Q: What does ML-r2SCAN give for a (30-32) slab of Mg<sub>2</sub>AgSi<sub>3</sub> (magnesium silver silicide) [P-62m]?
A: The work function is 4.1 eV.

Task: estimate the ML-LDA result for a (1 0 0) slab of Sc<sub>5</sub>Al<sub>2</sub>Si (scandium aluminum silicide) [Pbam].
Answer: work function 3.5 eV

Q: What does ML-r2SCAN give for a (1 1 0) slab of ScTi<sub>4</sub>N<sub>5</sub> (scandium titanium nitride) [Immm]?
A: The work function is 2.5 eV.

Task: estimate the ML-r2SCAN result for a (1 0 1) slab of Ca<sub>2</sub>PbGe<sub>2</sub> (calcium lead germanide) [P4/mbm].
Answer: work function 3.4 eV

Task: estimate the ML-r2SCAN result for a (2 1 0) slab of AgIn<sub>5</sub>O<sub>8</sub> (silver indium oxide) [F-43m].
Answer: work function 5.1 eV

Q: What does ML-r2SCAN give for the (116) surface of Nb2W3 [I4/mmm]?
A: The work function is 4.0 eV.

Q: What does ML-r2SCAN give for a (10-12) slab of Sc<sub>2</sub>N (scandium nitride) [P-3m1]?
A: The work function is 2.9 eV.

Q: What does ML-r2SCAN give for a (10-10) slab of silicon ditelluride (SiTe<sub>2</sub>) [P-3m1]?
A: The work function is 5.0 eV.